Surrogate-model predictions

Formula & Space group & Case & Functional & Remark & Result \\
\hline
SiC & F-43m & In migration by the vacancy mechanism, 3C, on Si's site, paired with a vacancy of Si, charge +1 & estimated r2SCAN & - & migration barrier 6.82 eV \\
beta-Ga2O3 & C2/m & single Ag atom replacing Ga and a single Lu atom replacing Ga on neighbouring sites & ML-estimated HSE06 & shallow levels aren't counted & transition level for 0/-1 relative to the VBM 1.54 eV \\